Machine-learning estimates, not calculations

compound  functional  remark  result
Fm-3m CaF2(110) on Fm-3m KH(110)  estimated r²SCAN+rVV10  -  work of separation (WoS) 1 J/m2
I41/a BaAu2O4(110) on C2/m HgCdO2(11-1)  estimated r²SCAN+rVV10  -  work of separation (WoS) 0.8 J/m2
TaC(100) [Fm-3m]/InTe(110) [Fm-3m]  estimated r²SCAN+rVV10  -  work of separation (WoS) 1.1 J/m2
YPt3(110) [Pm-3m]/HfO2(100) [P4_2/nmc]  estimated r²SCAN+rVV10  this method failed a lab check: work of separation  work of separation (WoS) 1.7 J/m2
NbRh3(111) [Pm-3m]/VTc(111) [Pm-3m]  estimated r²SCAN+rVV10  -  work of separation (WoS) 4.6 J/m2
TiN(100) [Fm-3m]/Pr2O2S(0001) [P-3m1]  estimated r²SCAN+rVV10  this method failed a lab check: work of separation  work of separation (WoS) 1 J/m2
P63/mmc Co(10-10) on Fd-3m MgCu2(100)  estimated r²SCAN+rVV10  -  work of separation (WoS) 3 J/m2
Na(110) on ReB2(11−20) (rhenium diboride structure)  estimated r²SCAN+rVV10  this method has passed no lab check, and failed one on pairs that react  interfacial cleavage energy 1.8 J/m2